Neural-network predictions for materials that may not exist

Formula & Symmetry & Functional & Remark & Maximum zone-center phonon frequency (no LO-TO splitting) [cm⁻¹] \\
\hline
BeCdSeS & Cm & ML-r²SCAN+rVV10 & without LO-TO splitting & 539 \\
MnRhNiO6 (manganese rhodium nickel oxide) & C2/m & ML-r2SCAN & without LO-TO splitting & 680 \\
Ca5Ga6O14 & Cmc21 & ML-r2SCAN & without LO-TO splitting & 772 \\
BaTeS2 & P-421m & ML-r²SCAN+rVV10 & without LO-TO splitting & 342 \\
Fe2C2N3H3Cl5 & C2/c & ML-r²SCAN+U & without LO-TO splitting & 3528 \\
K3LiIrO4 (potassium lithium iridium oxide) & C2/c & ML-r2SCAN & without LO-TO splitting & 743 \\
CoGe3AsS4O3 & I4/mcm & ML-r²SCAN+rVV10 & without LO-TO splitting & 740 \\
Cs2KTlBr6 (cesium potassium thallium bromide) & Fm-3m & ML-r²SCAN+rVV10 & without LO-TO splitting & 195 \\
MgNiRh2O5 (magnesium nickel rhodium oxide) & P63/mcm & ML-r²SCAN+U & without LO-TO splitting & 645 \\
Mg3N2 & P63/mmc & ML-r²SCANh & without LO-TO splitting & 671 \\
Li4TaH9 (lithium tantalum hydride) & R3 & ML-r2SCAN & without LO-TO splitting & 1901 \\
Fe2Sb2Se7S & C2/c & ML-r²SCAN+rVV10 & without LO-TO splitting & 358 \\
Gd3BiO3 (gadolinium bismuth oxide) & C2/m & ML-r2SCAN & without LO-TO splitting & 509 \\
PbLa2Se4 (lead lanthanum selenide) & I-42d & ML-r²SCAN+rVV10 & without LO-TO splitting & 169 \\
SrAl2Si3S10 & P4/mcc & ML-r²SCAN+rVV10 & without LO-TO splitting & 640 \\
Ba20Y2In2Ru3O26 & P-4 & ML-r2SCAN & without LO-TO splitting & 574 \\